a (310)-oriented Lu2GeO5 surface (space group Cmc21, No. 36) (from the bulk band edges) was studied in ML-r²SCAN, where its ionisation energy equals 6.8 eV. Within ML-HSE06, a (01-15)-oriented Nb3GaAgBiO11 surface (space group R-3m, No. 166) (from the bulk band edges) is found to have an ionisation energy of 7.5 eV. Within ML-HSE06, a (0001)-oriented NaLi2YAs2 surface (space group P-3m1, No. 164) (from the bulk band edges) is found to have an ionisation energy of 2.1 eV. Within ML-HSE06, a (021)-oriented BaMgF4 surface (space group Cmc21, No. 36) (from the bulk band edges) is found to have an ionisation energy of 9.4 eV. a (0001)-oriented WS2 surface (space group P63/mmc, No. 194) (from the bulk band edges) was studied in ML-r2SCAN+rVV10, where its ionisation energy equals 5.3 eV. The (102) surface of Al2GeTe (space group I-42d) (from the bulk band edges) was studied in ML-HSE06, where its ionisation energy equals 5.2 eV. Within ML-r²SCAN, the (111) surface of KGaSb2 (space group P42/mnm) (from the bulk band edges) is found to have an ionisation energy of 3.9 eV. The (110) surface of BaCa2Bi2 (space group I4/mmm) (from the bulk band edges) was studied in ML-HSE06, where its ionisation energy equals 3.5 eV. a (0001)-oriented Ba3ZnO4 surface (space group R-3c, No. 167) (from the bulk band edges) was studied in ML-HSE06, where its ionisation energy equals 3.6 eV. The (010) surface of BaY2NiO5 (space group P21/c) (from the bulk band edges) was studied in ML-r²SCAN, where its ionisation energy equals 5.0 eV. Within ML-HSE06, a (001)-oriented Cu2MgSiTe4 surface (space group C2, No. 5) (from the bulk band edges) is found to have an ionisation energy of 5.1 eV. a (10-1)-oriented Ca2SiO4 surface (space group P21/c, No. 14) (from the bulk band edges) was studied in ML-HSE06, where its ionisation energy equals 7.0 eV. Within ML-r2SCAN+rVV10, a (100)-oriented K3La2YSe6 surface (space group C2/m, No. 12) (from the bulk band edges) is found to have an ionisation energy of 4.9 eV. a (0001)-oriented ZnIn4Se5 surface (space group P-3m1, No. 164) (from the bulk band edges) was studied in ML-HSE06, where its ionisation energy equals 5.8 eV. Within ML-HSE06, a (010)-oriented Cu2GeS3 surface (space group Cmc21, No. 36) (from the bulk band edges) is found to have an ionisation energy of 5.7 eV. Within ML-HSE06, a (103)-oriented Mg2TiPb2O6 surface (space group P-4, No. 81) (from the bulk band edges) is found to have an ionisation energy of 6.2 eV. a (102)-oriented Tb2InRhO6 surface (space group P21/c, No. 14) (from the bulk band edges) was studied in ML-HSE06 (remark: 4f levels left out), where its ionisation energy equals 5.7 eV. Within ML-r2SCAN+rVV10, a (112)-oriented LiIn3P2Se2 surface (space group P-4m2, No. 115) (from the bulk band edges) is found to have an ionisation energy of 5.7 eV. a (101)-oriented BeGeAsP surface (space group Cc, No. 9) (from the bulk band edges) was studied in ML-HSE06, where its ionisation energy equals 5.4 eV. Within ML-HSE06, a (102)-oriented AgInSe2 surface (space group I-42d, No. 122) (from the bulk band edges) is found to have an ionisation energy of 6.0 eV. Within ML-r2SCAN+rVV10, a (101)-oriented Tl2Zn3Se4 surface (space group P-4m2, No. 115) (from the bulk band edges) is found to have an ionisation energy of 5.0 eV. The (101) surface of Rb6In2NHS5 (space group P1) (from the bulk band edges) was studied in ML-HSE06, where its ionisation energy equals 4.1 eV. a (11-20)-oriented SrLaPSe surface (space group R3m, No. 160) (from the bulk band edges) was studied in ML-r2SCAN+rVV10, where its ionisation energy equals 4.2 eV. a (10-1)-oriented Ca2S3 surface (space group P21/m, No. 11) (from the bulk band edges) was studied in ML-r2SCAN+rVV10, where its ionisation energy equals 4.8 eV. Within ML-r2SCAN+U, a (11-26)-oriented MnHfO3 surface (space group R-3c, No. 167) (from the bulk band edges) is found to have an ionisation energy of 5.6 eV. Within ML-HSE06, the (110) surface of Sr2V2O7(O2) (space group C2/c) (from the bulk band edges) is found to have an ionisation energy of 7.4 eV. a (102)-oriented Ba2OSe surface (space group P4/nmm, No. 129) (from the bulk band edges) was studied in ML-HSE06, where its ionisation energy equals 4.2 eV. Within ML-HSE06, a (10-1)-oriented Sr2MgAlN3 surface (space group P21/c, No. 14) (from the bulk band edges) is found to have an ionisation energy of 2.9 eV. Within ML-r²SCAN, a (10-1)-oriented LiPTeO5 surface (space group P-1, No. 2) (from the bulk band edges) is found to have an ionisation energy of 6.7 eV. a (100)-oriented CrCl3·6H2O surface (space group C2/c, No. 15) (from the bulk band edges) was studied in ML-r²SCAN, where its ionisation energy equals 6.6 eV. Within ML-HSE06, a (001)-oriented RuOBr2 surface (space group Immm, No. 71) (from the bulk band edges) is found to have an ionisation energy of 6.3 eV. Within ML-HSE06, a (10-1)-oriented H4C3NO2 surface (space group C2/c, No. 15) (from the bulk band edges) is found to have an ionisation energy of 6.8 eV.